compound  symmetry  method  elastic constant C13 [GPa]
CsLiAsO4  P31c  ML-r2SCAN  19